Surrogate-model predictions

1. wurtzite BeO in P63mc, La on Be's site next to Se on O's site: ML-predicted HSE06 binding energy E$_b$ (positive if bound) for neutral pair from neutral constituents 1.27 eV